Estimated by a model fitted to DFT

Compound & Theory & Remark & Work of separation [J m-2] \\
\hline
Cmc21 WP2(010) on Cmcm Nb2B3(010) & ML-predicted r2SCAN+rVV10 & - & 3.4 \\
Cmcm YGe3(010) on Fd-3m LaRu2(100) & ML-predicted r2SCAN+rVV10 & - & 3.7 \\
P3121 Se(10-10) on I-42d CuGaS2(101) & ML-predicted r2SCAN+rVV10 & - & 0.5 \\
hexagonal VB$_{2}$ (10-11)/hexagonal NbB$_{2}$ (11-20) & ML-predicted r2SCAN+rVV10 & - & 3.5 \\
Pm-3m YB6(111) on P21/m ZrTe3(001) & ML-predicted r2SCAN+rVV10 & - & 0.6 \\
fcc Ni (111)/cubic InP (111)A & ML-predicted r2SCAN+rVV10 & this method failed a lab check: work of separation & 2.6 \\
monoclinic TaAs$_{2}$ (20-1)/orthorhombic NbB (010) & ML-predicted r2SCAN+rVV10 & - & 3.6 \\
cubic MgPd (100)/orthorhombic Sr$_{2}$Si (100) & ML-predicted r2SCAN+rVV10 & this method failed a lab check: work of separation & 1.8 \\
CsCl-type HoHg (111)/fcc Al (111) & ML-predicted r2SCAN+rVV10 & - & 2.1 \\
C15 PrMg$_{2}$ (111)/hexagonal Cr$_{2}$AlC (0001) & ML-predicted r2SCAN+rVV10 & - & 3.2 \\
PbF$_{2}$ (110) covered by In (101) & ML-predicted r2SCAN+rVV10 & this method failed a lab check: a work of adhesion's change between two substrates & 0.4 \\
rhombohedral RbDyS$_{2}$ (10-14)/hexagonal CaIn$_{2}$P$_{2}$ (10-10) & ML-predicted r2SCAN+rVV10 & - & 0.7 \\
cubic RhSi (111)/fcc Au (111) & ML-predicted r2SCAN+rVV10 & - & 2.6 \\
tungsten carbide-structured TaN (10−10) covered by Ce (111) & ML-predicted r2SCAN+rVV10 & this method has passed no lab check, and failed one on pairs that react & 3.1 \\
cubic ScAl$_{3}$ (110)/rhombohedral Ba$_{3}$Nb$_{2}$O$_{8}$ (01-12) & ML-predicted r2SCAN+rVV10 & this method failed a lab check: work of separation & 1.3 \\
hexagonal MoN (10-10)/pyrite-type CuS$_{2}$ (100) & ML-predicted r2SCAN+rVV10 & - & 1.4 \\
rhombohedral PtTe (0001)/cubic PtP$_{2}$ (100) & ML-predicted r2SCAN+rVV10 & this method failed a lab check: work of separation & 0.8 \\
orthorhombic SrSn (111)/monoclinic Ni$_{3}$Sn$_{4}$ (100) & ML-predicted r2SCAN+rVV10 & - & 2 \\
HfSiO$_{4}$ (101) covered by Co (0001) & ML-predicted r2SCAN+rVV10 & this method failed a lab check: a work of adhesion's change between two substrates & 1.3 \\
bcc Na (100)/NiAs-type RhTe (10-10) & ML-predicted r2SCAN+rVV10 & - & 1.2 \\
monoclinic Ir$_{4}$Si$_{5}$ (10-1)/hexagonal C (0001) & ML-predicted r2SCAN+rVV10 & - & 0.4 \\
cubic TiRu (110)/B2 HoMg (110) & ML-predicted r2SCAN+rVV10 & - & 3.1 \\
fcc Co (110)/CaFe2O4-type SrY$_{2}$O$_{4}$ (100) & ML-predicted r2SCAN+rVV10 & this method failed a lab check: work of separation & 1.1 \\
α2-Ti$_{3}$Al (10-10)/tetragonal AgInSe$_{2}$ (110) & ML-predicted r2SCAN+rVV10 & this method failed a lab check: work of separation & 2.5 \\